Estimated by a model fitted to DFT

zinc-blende GaP (F-43m), substitutional Hf on the Ga site in the first coordination shell of a single F atom replacing P
functional: ML-HSE06
binding energy (positive if they attract) (Fermi level at the valence band's top): -0.39 eV

zinc-blende ZnSe, Ca-on-Zn substitution in the first coordination shell of substitutional Be on the Zn site
functional: ML-estimated HSE06
binding energy, neutral complex from neutral partners: 0.17 eV

h-BN (P63/mmc), Mg_B-Sc_B complex
functional: ML-estimated HSE06
binding energy (Fermi level at the valence band's top): 1.15 eV

beta-Ga2O3 (C2/m), zirconium in place of one gallium atom paired with a Ni_i interstitial
functional: ML-estimated HSE06
E_B (neutral): 0.07 eV

m-ZrO2, F-on-O substitution with substitutional Be on the Zr site as its nearest neighbour
functional: surrogate HSE06
pair binding energy at total charge +2: 0.33 eV

Si2N2O (Cmc21), Ga on the N site paired with a Cu interstitial
functional: ML-predicted HSE06
binding energy (positive if they attract) (Fermi level at the valence band's top): -1.08 eV

zinc-blende InP (F-43m), Y on In's site next to interstitial Co
functional: ML-estimated HSE06
binding energy, neutral complex from neutral partners: 0.15 eV

α-quartz SiO2, As on Si's site next to Na on Si's site
functional: ML-estimated HSE06
fixed-charge binding energy for As_Si(+1) + Na_Si(-1) → As_Si–Na_Si(0): 2.04 eV

rutile GeO2, As_Ge-Mg_Ge pair
functional: ML-HSE06
stabilization energy of the pair in As_Ge(+1) + Mg_Ge(0) → As_Ge–Mg_Ge(+1): 0.44 eV

rutile SnO2, Br on O's site next to Ca on Sn's site
functional: surrogate HSE06
E_B (neutral): 3.48 eV

θ-Al2O3, complex of beryllium replacing an aluminum atom and tungsten replacing an aluminum atom
functional: ML-HSE06
energy released by the reaction Be_Al(-1) + W_Al(-1) → Be_Al–W_Al(-2): -0.32 eV

HfO2 (Pca21), tin replacing a hafnium atom paired with an oxygen interstitial
functional: surrogate HSE06
complex binding energy for total charge -2: 0.2 eV

zinc-blende ZnTe, nearest-neighbor pair of a Cl atom occupying a Te site and substitutional Al on the Zn sublattice
functional: ML-estimated HSE06
binding energy of the neutral pair: 1.71 eV

zinc-blende SiGe (F-43m), N on Ge's site next to interstitial vanadium (V, which isn't a vacancy), an ordered alloy
functional: estimated HSE
pairing energy (energy released on pairing) for (N_Ge–vanadiumᵢ)⁰ formed from N_Ge⁻ + vanadiumᵢ⁺: 1.8 eV

fluorite CaF2, Si_Ca-Zr_Ca complex
functional: ML-predicted HSE06
energy gain upon Si_Ca(0) + Zr_Ca(+1) → Si_Ca–Zr_Ca(+1): 1.06 eV

bulk 2H-MoS2, complex of As in place of one S atom and Li on the Mo site
functional: ML-HSE06
neutral binding energy: 1.5 eV